At the ML-r²SCAN level, Rb₂AgSbAu₄S₅ (#146) shows a F_vib(298 K) of -57 meV/atom.
According to ML-r²SCAN, cobalt metastannate (#161) has a F_vib(298 K) of 41 meV/atom.
According to ML-r²SCAN, RbCr5Se8 (C2/m) has a F_vib(298 K) of -23 meV/atom.
According to ML-r²SCAN, In₂SnSe₃ (#164) has a F_vib(298 K) of -66 meV/atom.